compound; theory; remark; electron barrier height [eV]
Cr(110)/HfS2 monolayer contact; ML-r²SCAN+rVV10 with HSE06 band edges; this method failed a lab check; 0.49
VS2/SnO monolayer contact; ML-r²SCAN+rVV10 with HSE06 band edges; this method failed a lab check; 2.99
Mg(10-10)/SnS monolayer contact; ML-r²SCAN+rVV10 with HSE06 band edges; this method failed a lab check; 0.55
TaS2/ZrSe3 monolayer contact; ML-r²SCAN+rVV10 with HSE06 band edges; this method failed a lab check; 1.10
V(110)/ZrNCl monolayer contact; ML-r²SCAN+rVV10 with HSE06 band edges; this method failed a lab check; -0.18
RhTe2/MoSi2N4 monolayer contact; ML-r²SCAN+rVV10 with HSE06 band edges; this method failed a lab check; 1.43
monolayer WSSe (Se side down) on Td-WTe2; ML-r²SCAN+rVV10 with HSE06 band edges; this method failed a lab check; 1.26
TaS2/MoS2 monolayer contact; ML-r²SCAN+rVV10 with HSE06 band edges; this method failed a lab check; 1.71